ML-r2SCAN+rVV10 with HSE06 band edges gives a vacant P site in monoclinic Ba$_2$BeAl$_2$P$_4$ (C2/m, monoclinic) (growth conditions giving the lowest defect formation energy) (remark: further charges may be stable) an energy of defect formation with the Fermi level at the gap centre of 0.60 eV.